Ti3VRu2 in P4/mmm by ML-r²SCAN -> minimum principal-axis bare plasma energy ħω_p,min 2.64 eV
Ta3GeB5 in P-62m, no. 189 by ML-r²SCAN -> Young's modulus of elasticity 363 GPa
alpha-CuAlCl4, hydrogen in an interstitial position by ML-r2SCAN with HSE06 band edges (remark: further charges may be stable) -> (0/-1) level's depth below the conduction band minimum 2.46 eV
BaZn4Ag2 in P-1, no. 2 by ML-r²SCAN -> reflectance at a wavelength of 650 nm 64.8 %
Mo2O5F2 in Cm, no. 8 by ML-r2SCAN+rVV10 -> estimated lowest direct bandgap 2.87 eV
CsBa2(N3)5 in Pnma, no. 62 by ML-r²SCAN -> Young's modulus of elasticity 29.2 GPa
TiV2Y2 in P4/mbm by ML-r²SCAN -> minimum principal-axis bare plasma energy ħω_p,min 1.66 eV
TlBa2NbO6 in C2/c, no. 15, at 300 K by ML-r²SCAN -> wavenumber below which vibrational modes carry 90% of the heat current 339 cm-1
LiAlO2 in P21/c by ML-r²SCAN -> vib. free energy (100 K) 85.5 meV/atom
MoO3 in P2_12_12_1, no. 19 by ML-r²SCAN -> vib. free energy (50 K) 75.3 meV/atom
GaPOS3 in P1, no. 1 by ML-r²SCAN -> highest figure of merit for piezoelectric energy harvesting 1.12 GPa
Fddd SrN6(113) on P21/m PbTi3O7(001) by ML-r2SCAN+rVV10 -> dipole-induced potential shift at the interface -0.12 eV
BaZrF6 in Cmme, no. 67 by ML-r²SCAN -> estimated lowest direct bandgap 7.26 eV
Rb2Sr3I8 in R-3m by ML-r²SCAN -> slope of Eg versus pressure -9 meV/GPa
CaMg2N2 in I4/mcm, no. 140 by ML-r²SCAN -> Debye temperature (ΘD) 625 K
SO3 in P2_1/c, no. 14 by ML-HSE -> estimated lowest direct bandgap including spin-orbit interaction 7.44 eV